Approximate values: calculated results with some random noise added.

Method: approximate HSE06; property: binding energy (positive if they attract) (between neutral defects); structure: Ge replacing Zr adjacent to F replacing O in monoclinic ZrO2 (P21/c); value: about 1.71 eV.
With the approximate HSE06 functional, the binding energy (positive if they attract) (between neutral defects) for P replacing Si adjacent to La replacing Zr in zircon (ZrSiO4) works out to 5.54 eV.
Turning to the O interstitial adjacent to a Si-site vacancy in β-Si3N4 (remark: v_Si–O_i(0) can rearrange into a lower defect; v_Si–O_i can rearrange into a lower defect; v_Si can rearrange into a lower defect), the approximate HSE06 binding energy (positive if they attract) (between neutral defects) amounts to about 2.57 eV.
For the H interstitial adjacent to Al replacing Zn in zinc-blende ZnSe (F-43m), the binding energy (positive if they attract) (between neutral defects) at the approximate HSE06 level of theory is about 1.9 eV.
Approximate HSE06 puts the binding energy (positive if they attract) (between neutral defects) for the F interstitial adjacent to the F interstitial in diamond cubic Si at 1.93 eV.
Approximate HSE06 | the F interstitial adjacent to an Au substitutional in diamond cubic Si (Fd-3m) | binding energy (positive if they attract) (between neutral defects) | 1.51 eV
As for C replacing B adjacent to Be replacing B in c-BN, the binding energy (positive if they attract) (between neutral defects) with approximate HSE06 comes out at about 6.33 eV.
The approximate HSE06 functional places the binding energy (positive if they attract) (between neutral defects) for O replacing N adjacent to Hf replacing Si in β-Si3N4 (remark: the host may rearrange around O_N(0)) at about 1.0 eV.
The approximate HSE06 value of the binding energy (positive if they attract) (between neutral defects) for N replacing O adjacent to In replacing Hf in baddeleyite-type HfO2 is 1.30 eV.
Evaluating the binding energy (positive if they attract) (between neutral defects) for Si replacing In adjacent to C replacing As in CuAu-I ordered InGaAs2 (ordered arrangement of the alloy atoms) (remark: C_As–Si_In(0) can rearrange into a lower defect) with approximate HSE06 gives about 1.1 eV.
With the approximate HSE06 functional, the binding energy (positive if they attract) (between neutral defects) for Sc on Hf's site next to Ta on Hf's site in monoclinic HfO2 (P21/c) works out to about 4.1 eV.
